Estimates for ideal, clean interfaces

Fm-3m gold(100)/P4/nmm zirconium silicon selenide (001) interface
functional: estimated r2SCAN+rVV10
interface separation energy: 0.76 J m⁻²